Within ML-r²SCAN, Cs4KRbNp6O24 (C2) is found to have a predicted band gap of 0.99 eV. Within ML-r²SCAN, Mn₂Al₂₇Co₈Au₈ (No. 127) is found to have a predicted band gap of 0.00 eV. Within ML-r²SCAN, Mg24ZrAl4Cu6Os (R-3m) is found to have a predicted band gap of 0.00 eV. Na₂Sc₂USe₆ (No. 12) was studied in ML-r2SCAN+rVV10, where its predicted band gap equals 0.74 eV. Within ML-r²SCAN, PaPt₂In (No. 11) is found to have a predicted band gap of 0.00 eV. Within ML-r²SCAN, ZnAlGeN3 (Cc) is found to have a predicted band gap of 3.01 eV. Cu₃B₇O₁₂ (No. 219) was studied in ML-r2SCAN+U, where its predicted band gap equals 2.31 eV. Ba3NiAg3 (C2/m) was studied in ML-r²SCAN, where its predicted band gap equals 0.00 eV.